Read every value below as a machine-learned estimate of what the stated method would give, not as a calculation or measurement. Some random noise has been added.

The estimated HSE06 number for the neutral-pair binding energy of one Fe atom in place of a host Si atom adjacent to the C-on-Si substitution in silicon is 1.1 eV.
Note that the estimated HSE06 interstitial detachment energy (cost of moving the added interstitial far from the cluster, all species neutral) for a vacancy with four S on neighbouring lattice sites in germanium after capturing the C_i defect is 1.5 eV.
The estimated HSE06 result for the interstitial-to-cluster binding energy of germanium containing one Pd atom in an interstitial position attached to a vacancy with one P on neighbouring lattice sites (remark: all defects neutral) is 3.38 eV.
For the vacancy-dopant cluster Sn3BeV in germanium, estimated HSE06 gives the vacancy-dopant cluster binding energy (amount by which the neutral cluster lies below all its isolated neutral parts) as 2.7 eV.
Note on a pair of adjacent defects in Ge comprising the F-on-Ge substitution and a single Be atom replacing Ge: pairing energy (isolated neutral defects minus neutral pair, positive if bound) with estimated HSE06 is about 1.2 eV.
The value we adopt for the estimated HSE06 defect-pair binding energy (all species neutral, positive for attraction) of Ru on the Ge sublattice and Re occupying one Ge site side by side in Ge is about 0.9 eV.
Estimated HSE06 pairwise binding energy for a single Au interstitial and the Co_Si substitutional defect on neighbouring sites in SiGe (F-43m) (remark: all defects neutral): 2.0 eV.
Note on a defect pair in SiGe, ordered as zinc blende (the real alloy is random) with a single Br atom replacing Si next to the Sc_i defect: pair binding energy (energy of the isolated neutral defects minus that of the neutral pair) with estimated HSE06 is 2.7 eV.
Based on estimated HSE06, the binding energy (energy released when two neutral defects form a neutral pair) for one Ag atom in place of a host Si atom and an extra vanadium atom between lattice sites side by side in SiGe (F-43m) is estimated at about 1.9 eV.
For a complex of a substitutional C atom and interstitial Ni at nearest-neighbour separation in Ge, we find the estimated HSE06 binding energy (energy released when two neutral defects form a neutral pair) to be about 0.1 eV.
In estimated HSE06, the binding energy (neutral pair relative to its separate neutral parts, positive if bound) associated with the F_i defect directly beside the Cr-on-Ge substitution in SiGe, ordered as zinc blende (the real alloy is random) is 1.51 eV.
In this work, the interstitial detachment energy (cost of moving the added interstitial far from the cluster, all species neutral) for Cu at an interstitial site bound to a vacant site bordered by one Al in substitutional positions in Ge at the estimated HSE06 level is 3.0 eV.
